Properties predicted by machine learning for real and hypothetical materials (not simulated directly)

Task: estimate the ML-DFT (r2SCAN) result for rhombohedral CaMg₂₈Zn₁₆Ag₄Ir₇ (space group R-3m).
Answer: ρ(300 K) 26 uOhm cm

Task: estimate the ML-hybrid DFT (HSE06) result for interstitial Sb in BAl2Sb3 (space group Cc) (remark: further charges may be stable).
Answer: acceptor ionization energy (1−/0) 0.6 eV

Task: estimate the ML-r2SCAN+rVV10 result for tetragonal Sr₄LaAsS₄ (space group I4/mmm).
Answer: K_0 57 GPa

Task: estimate the ML-r2SCAN+rVV10 result for a (011) slab of orthorhombic Sc₂Ni₂Cu (space group Immm).
Answer: surface energy 1.9 J/m2

Task: estimate the ML-r2SCAN+rVV10 result for amorphous N67Cu26La7 oxide (remark: a learned potential made the glass).
Answer: density ρ 4.0 g/cm³

Task: estimate the ML-hybrid DFT (HSE06) result for monoclinic Bi₂Mg₉Te₆ (space group C2).
Answer: estimated energy gap 2.1 eV

Task: estimate the ML-r2SCAN+U+rVV10 result for triclinic Li₈Mn₂Co₂O₁₁ (space group P1) (at T = 300 K).
Answer: isotopically pure lattice thermal conductivity 13 W m⁻¹ K⁻¹

Task: estimate the ML-DFT (r2SCAN) result for amorphous 86.4WO₃–13.6B₂O₃ (mol%) (remark: a learned potential made the glass).
Answer: dielectric constant κ (static) 10

Task: estimate the ML-r2SCAN with HSE06 band edges result for the lithium self-interstitial (Liᵢ) in cubic Y₃Li₃P₄ (space group I-43d) (remark: further charges may be stable).
Answer: trap level E_t − E_v (0/1+) 1.0 eV

Task: estimate the ML-r2SCAN+rVV10 result for cubic CdS (111)B/orthorhombic Si₂CN₄ (100) (remark: this method failed a lab check).
Answer: W_sep 0.9 J/m2

Q: What does ML-DFT (r2SCAN) give for W3Ta on amorphous HfO2 with 4.5 O/nm² between them (remark: a learned potential made the glass)?
A: The unrelaxed work of separation is 3.4 J/m2.

Task: estimate the ML-hybrid DFT (HSE06) result for amorphous Sb₂₃Ga₁₃S₁₁Se₅₃ (remark: a learned potential made the glass).
Answer: estimated E_gap (excl. tail states) 2.0 eV

Task: estimate the ML-r2SCAN+U result for monoclinic SrK₂GdCr₂O₈ (space group P2₁).
Answer: CBM effective mass 9 m0

Task: estimate the ML-r2SCAN+rVV10 result for Pm-3m SrMg(100) on I4/mcm Mo5Ge3(100) (remark: this method failed a lab check).
Answer: W_sep 2.3 J/m2

Q: What does ML-hybrid DFT (HSE06) give for orthorhombic InFe₄N₅ (space group Pna2₁)?
A: The formation enthalpy is -0.1 eV/atom.

Q: What does ML-DFT (r2SCAN) give for rhombohedral Th₅N₆F₂ (space group R-3m)?
A: The m_h* is 1.4 m0.